Machine-learning estimates, not calculations

Within estimated HSE06, Sc replacing a Hf atom next to an extra, interstitial Co atom in monoclinic HfO2 (space group P21/c) is found to have an energy released by the reaction Sc_Hf(-1) + Co_i(0) → Sc_Hf–Co_i(-1) of 0.26 eV.
The O_C-Na_i pair in 3C-SiC was studied in estimated HSE06, where its complex binding energy, O_C(+2) + Na_i(+1) → O_C–Na_i(+3) equals -1.01 eV.